Surrogate-model predictions

formula; theory; remark; result
Fm-3m HoS(100) on Fm-3m K2Se(111); ML-estimated r2SCAN+rVV10; this method failed a lab check: work of separation; work of interfacial separation 0.41 J m-2
Hf2S(0001)/Bi2Te2S(0001) interface; ML-estimated r2SCAN+rVV10; this method failed a lab check: work of separation; work of interfacial separation 1.81 J m-2
MgAg(110)/Pd2Ge(10-10) interface; ML-estimated r2SCAN+rVV10; -; work of interfacial separation 2.44 J m-2
Pbam Y4C5(110) on Pm-3n V3Sn(100); ML-estimated r2SCAN+rVV10; -; work of interfacial separation 2.92 J m-2
VB(001)/BaAg5(10-10) interface; ML-estimated r2SCAN+rVV10; -; work of interfacial separation 2.11 J m-2
Sn(101)/TaN(10-10) [P-6m2] interface; ML-estimated r2SCAN+rVV10; -; work of interfacial separation 0.98 J m-2
BeSiN2(100)/Rb2HgO2(110) interface; ML-estimated r2SCAN+rVV10; -; work of interfacial separation 1.43 J m-2
La(001) on LaScO3(001) (orthorhombic perovskite structure); ML-estimated r2SCAN+rVV10; this method failed a lab check: a work of adhesion's change between two substrates; work of separation (WoS) 1.4 J m-2
interface between Pd(111) and N-terminated tungsten carbide-type TaN(0001); ML-estimated r2SCAN+rVV10; this method has passed no lab check, and failed one on pairs that react; work of separation (WoS) 2.51 J m-2
Ag2BaGeS4(001)/KCl(100) interface; ML-estimated r2SCAN+rVV10; -; work of interfacial separation 0.26 J m-2
MgCu2(100)/Ge(111) interface; ML-estimated r2SCAN+rVV10; this method failed a lab check: work of separation; work of interfacial separation 2.14 J m-2
Cd(10-10)/IrSi(011) interface; ML-estimated r2SCAN+rVV10; -; work of interfacial separation 2.04 J m-2